Properties predicted by machine learning for real and hypothetical materials (not calculations):

ML BiOI/NiTe<sub>2</sub> by ML-r2SCAN+rVV10 with HSE06 band edges (remark: this method failed a lab check) -> n-type barrier height -0.1 eV
monolayer BiOCl on Sn(100) by ML-r2SCAN+rVV10 with HSE06 band edges (remark: this method failed a lab check) -> n-type barrier height -0.2 eV
ML HfS<sub>2</sub>/RhTe<sub>2</sub> by ML-r2SCAN+rVV10 with HSE06 band edges (remark: this method failed a lab check) -> n-type barrier height 0.3 eV
ML α-In<sub>2</sub>Se<sub>3</sub> (octahedral In down)/IrTe<sub>2</sub> by ML-r2SCAN+rVV10 with HSE06 band edges (remark: this method failed a lab check) -> n-type barrier height -0.2 eV
ML WSSe (Se side down)/HfTe<sub>2</sub> by ML-r2SCAN+rVV10 with HSE06 band edges (remark: this method failed a lab check) -> n-type barrier height 1.5 eV
ML HfSe<sub>2</sub>/In(001) by ML-r2SCAN+rVV10 with HSE06 band edges (remark: this method failed a lab check) -> n-type barrier height 0.2 eV
ML SnSe/Al(110) by ML-r2SCAN+rVV10 with HSE06 band edges (remark: this method failed a lab check) -> n-type barrier height 0.6 eV
monolayer phosphorene on Ir(110) by ML-r2SCAN+rVV10 with HSE06 band edges (remark: this method failed a lab check) -> n-type barrier height 0.5 eV
ML SnS/VSe<sub>2</sub> by ML-r2SCAN+rVV10 with HSE06 band edges (remark: this method failed a lab check) -> n-type barrier height 1.8 eV
ML phosphorene/PdBi<sub>2</sub> by ML-r2SCAN+rVV10 with HSE06 band edges (remark: this method failed a lab check) -> n-type barrier height 0.3 eV
ML HfS<sub>2</sub>/Rh(111) by ML-r2SCAN+rVV10 with HSE06 band edges (remark: this method failed a lab check) -> n-type barrier height 0.6 eV
monolayer SnO on NbS2 by ML-r2SCAN+rVV10 with HSE06 band edges (remark: this method failed a lab check) -> n-type barrier height 3.2 eV
ML ZrS<sub>2</sub>/Rh(111) by ML-r2SCAN+rVV10 with HSE06 band edges (remark: this method failed a lab check) -> n-type barrier height 0.6 eV
ML PdS<sub>2</sub>/TiTe<sub>2</sub> by ML-r2SCAN+rVV10 with HSE06 band edges (remark: this method failed a lab check) -> n-type barrier height 1.0 eV
ML SnS/Zn(0001) by ML-r2SCAN+rVV10 with HSE06 band edges (remark: this method failed a lab check) -> n-type barrier height 0.9 eV
ML Sb<sub>2</sub>Te<sub>3</sub>/Ni(100) by ML-r2SCAN+rVV10 with HSE06 band edges (remark: this method failed a lab check) -> n-type barrier height -0.2 eV
ML PdSe<sub>2</sub>/Mo(111) by ML-r2SCAN+rVV10 with HSE06 band edges (remark: this method failed a lab check) -> n-type barrier height 1.3 eV
ML MoSi<sub>2</sub>N<sub>4</sub>/HfTe<sub>2</sub> by ML-r2SCAN+rVV10 with HSE06 band edges (remark: this method failed a lab check) -> n-type barrier height 1.2 eV
ML PbI<sub>2</sub>/Zn(0001) by ML-r2SCAN+rVV10 with HSE06 band edges (remark: this method failed a lab check) -> n-type barrier height 0.0 eV
monolayer GaS on TiN(110) by ML-r2SCAN+rVV10 with HSE06 band edges (remark: this method failed a lab check) -> n-type barrier height 0.9 eV
ML phosphorene/Bi(0001) by ML-r2SCAN+rVV10 with HSE06 band edges (remark: this method failed a lab check) -> n-type barrier height 0.5 eV
monolayer PtTe2 on ZrSiSe by ML-r2SCAN+rVV10 with HSE06 band edges (remark: this method failed a lab check) -> n-type barrier height 0.9 eV
ML MoSe<sub>2</sub>/RhTe<sub>2</sub> by ML-r2SCAN+rVV10 with HSE06 band edges (remark: this method failed a lab check) -> n-type barrier height 1.0 eV
ML TiS<sub>3</sub>/Cu(110) by ML-r2SCAN+rVV10 with HSE06 band edges (remark: this method failed a lab check) -> n-type barrier height 0.2 eV